These calculated values have been blurred a little, so none is exact.

Modelling β-(Al0.75In0.25)2O3/β-AlIn0.5Ga0.5O3, coherently strained to (001)-oriented β-Al1.5In0.5O3 (remark: this method failed a lab check: barrier for holes) with approximate dielectric-dependent hybrid with spin–orbit coupling, one finds that the hole barrier from the first layer into the second is about -0.11 eV.
Note on AlAs/Ge, coherently strained to (110)-oriented Ge: hole barrier from the first layer into the second with approximate HSE06 with spin–orbit coupling is about -1.32 eV.
Method: approximate HSE06 with spin–orbit coupling; property: hole barrier from the first layer into the second; structure: AlAs/Al0.3125Ga0.6875As on GaAs(001); value: about -0.6 eV.
The value we adopt for the approximate dielectric-dependent hybrid with spin–orbit coupling hole barrier from the first layer into the second of KNb0.75Sb0.25O3/LaScO3, coherently strained to (001)-oriented GdScO3 is about -0.26 eV.
Result for InP/In0.875Al0.125As0.1875P0.8125, coherently strained to (110)-oriented In0.25Ga0.75As, approximate HSE06 with spin–orbit coupling level, hole barrier from the first layer into the second: 0.13 eV.
Approximate HSE06 with spin–orbit coupling puts the hole barrier from the first layer into the second for ZnMgS (6.25% Zn)/In0.5625Al0.125Ga0.3125P, coherently strained to (110)-oriented Ge at -1.88 eV.
